Estimates from a network trained on simulations for known or invented materials

Crystal & Space group & Theory & Result \\
\hline
monoclinic BeY2O4 & P2_1/c & ML-HSE06 & electronic permittivity 3.66 \\
trigonal NiRaTeO6 & P312 & ML-r2SCAN+U & electronic permittivity 4.65 \\
tetragonal TiMg3GeO7 & I4mm & ML-r²SCAN & electronic permittivity by r2SCAN 3.90 \\
monoclinic GaCu2SiSe2S2 & C2 & ML-HSE06 & electronic permittivity 6.95 \\
tetragonal Rb2PoBr2Cl4 & I4/m & ML-r2SCAN and r2SCAN+rVV10 & electronic permittivity 3.54 \\
orthorhombic LiTiSe5As & Pnma & ML-r²SCAN & electronic permittivity by r2SCAN 9.2 \\
tetragonal Cu3ZnLi3Ba15C6O34 & I-42m & ML-r²SCAN & electronic permittivity 3.72 \\
trigonal Cd2PrKS4 & P-3m1 & ML-r²SCAN & electronic permittivity 4.99 \\
orthorhombic V6SrO16 & C222 & ML-r2SCANh & electronic permittivity 4.01 \\
hexagonal HfCaF6 & P6_3/mmc & ML-r²SCAN & electronic permittivity by r2SCAN 2.07 \\
orthorhombic HgCe2O5 & Pnma & ML-HSE06 & electronic permittivity 5.40 \\
Mn2SiS4 & Pnma & ML-HSE06 & electronic permittivity 5.69 \\
triclinic AlAsO4 & P-1 & ML-HSE06, on the structure from r2SCAN & electronic permittivity in HSE06 2.89 \\
cubic PdTiSr2O6 & Fm-3m & ML-HSE06 & electronic permittivity 6.28 \\
Bi3Ga5O12 & Ia-3d & ML-HSE06+D3 & electronic permittivity 4.81 \\
cubic TiZr3O8 & P-43m & ML-r2SCANh & electronic permittivity 5.05 \\